YNbO4 (space group C2/c, #15), Nb vacancy (VNb), defect formation energy minimized over growth conditions by ML-r2SCAN with HSE06 band edges (remark: further charges may be stable) → midgap formation energy 3.5 eV
Rb2MnTe2 (space group Ibam, #72), Ba dopant on a Rb site (BaRb) by an ML model of the study of a defect (r2SCAN+rVV10, against HSE06's band edges) (remark: further charges may be stable) → defect formation energy (DFE) with E_F at the center of the band gap, under defect-favoring growth conditions 0.4 eV
beta-RbNdMo2O8, Tb dopant on a Nd site (TbNd), defect formation energy minimized over growth conditions by ML-r2SCAN with HSE06 band edges (remark: further charges may be stable) → midgap formation energy 0.1 eV
Ga2SbAs (space group P-4m2, #115), Hg dopant on a Ga site (HgGa), defect formation energy minimized over growth conditions by ML-r2SCAN+rVV10 with HSE06 band edges (remark: further charges may be stable) → midgap formation energy 0.6 eV